Properties predicted by machine learning for possibly hypothetical materials (not calculations).

When monoclinic Ti4C3N in C2/m, No. 12 is calculated with ML-r²SCAN, the absorption of a small sphere in water (700 to 1350 nm) is 9.3 μm²/μm³.
When monoclinic Ba2Cu3Au2 in C2/m, No. 12 is calculated with ML-r²SCAN, the absorption of a small sphere in water (700 to 1350 nm) is 6.72 μm²/μm³.